Calculated results with some random noise added

Task: estimate the approximate r2SCAN result for interstitial In in the +1 charge state in Si2N2O [Cmc21] (orthorhombic).
Answer: migration barrier (along [0 0 1]) 1.04 eV

Task: estimate the approximate HSE06 result for a vacant silicon site beside a Sb_Si substitution in SiGe, ordered as zinc blende (the real alloy is random) (remark: Sb_Si–v_Si(+1) can rearrange into a lower defect; Sb_Si–v_Si can rearrange into a lower defect).
Answer: binding energy (positive if they attract) (Sb_Si(+1) + v_Si(0) → Sb_Si–v_Si(+1)) 0.52 eV

Q: What does approximate HSE06 give for B on Ga's site next to Ca on Ga's site in wurtzite GaN?
A: The fixed-charge binding energy (q = +1) is 0.91 eV.

Q: What does approximate HSE06 give for the 1NN complex of Ag substituting for Zn with Si on the Zn sublattice in wurtzite ZnO?
A: The energy lowering upon pairing, Ag_Zn(-1) + Si_Zn(+2) → Ag_Zn–Si_Zn(+1) is 1.33 eV.